Estimates, from a fitted model

Columns: ML-estimated bandgap [electronvolts]; ML-estimated static dielectric constant; ML-estimated formation enthalpy [eV/atom]; ML-estimated atomic volume [Å³]
La2GeS4 2.3 21 -1.85 23.8
MgMn$_5$C$_6$ 1.2 19 -0.01 9.54
Sc$_2$S$_{0.5}$O$_{2.5}$ 4.2 17 -3.69 12.42
H6PtCl6O20 3.5 4.9 -0.28 12.78
Ga$_{0.6}$Sb$_{1.4}$Te$_{0.15}$ 0.53 25 -0.18 28.8
BeGeAs$_2$ 1.4 12 -0.21 19.59
Na$_5$C$_6$ON$_3$ [Pccn] 3.9 6.1 -0.29 14.92
Cu2TeSe3 0.73 15 -0.16 21.7